Predictions of a model fitted to DFT for known or invented materials (not first-principles results).

According to ML-r²SCAN, Ti6Mn2Pt (Immm, #71) has a spin polarization of the density of states at the Fermi level of -12 %.
According to ML-r²SCAN, Sc5Pd6Cu (Immm, #71) has a spin polarization of the density of states at the Fermi level of 4 %.